These calculated values have been blurred a little, so none is exact

Task: estimate the approximate HSE06 result for migration of the arsenic interstitial in 4H-SiC (space group P6<sub>3</sub>mc, #186) (triply positive).
Answer: (0 0 1) in-plane migration barrier 1.96 eV

Q: What does approximate r2SCAN give for migration of the cobalt interstitial in zinc blende ZnS (space group F-43m, #216) (singly positive, unpaired electrons: 2)?
A: The migration barrier in all three dimensions is 0.51 eV.

Q: What does approximate HSE06 give for the sulfur–vacancy pair moving on the silicon sublattice in diamond-cubic Si (space group Fd-3m, #227) (singly positive, unpaired electrons: 1) (remark: The lowest form's or the saddle's largest moves, in the smaller cell and then in HSE06, add up to over 0.8 Å, so HSE06's value is less sure)?
A: The migration barrier in all three dimensions is 2.14 eV.

Q: What does approximate r2SCAN give for P migration by the interstitial mechanism in WS2 (space group P63/mmc) (bulk 2H, charge -1)?
A: The (0 0 1) in-plane migration barrier is 2.16 eV.

Task: estimate the approximate r2SCAN result for migration of the argon interstitial in wurtzite BeO (space group P6<sub>3</sub>mc, #186) (net charge 0).
Answer: migration barrier in all three dimensions 1.36 eV

Q: What does approximate HSE06 give for the lanthanum–vacancy pair moving on the indium sublattice in bixbyite In<sub>2</sub>O<sub>3</sub> (space group Ia-3, #206) (triply negative)?
A: The migration barrier in all three dimensions is 2.52 eV.

Task: estimate the approximate r2SCAN result for Zr migration by the interstitial mechanism in LaAlO3 (space group R-3c) (rhombohedral, charge +4) (remark: In r2SCAN a form with the displaced host atom further from the guest, or the host further rearranged, lies up to 0.5 eV below the lowest compact form).
Answer: migration barrier in all three dimensions 2.8 eV

Task: estimate the approximate HSE06 result for Ga migration by the vacancy mechanism in GeO2 (space group P42/mnm) (rutile, on Ge's site, paired with a vacancy of Ge, charge -5) (remark: The guest and the vacancy have formal charges of one sign, so they may repel, and be kept together only by the definition).
Answer: migration barrier height along [1 -1 0] 2.44 eV